Q: What does ML-HSE06 give for tetragonal ErAgS₂ [I4₁md]?
A: The electronic dielectric constant is 6.38.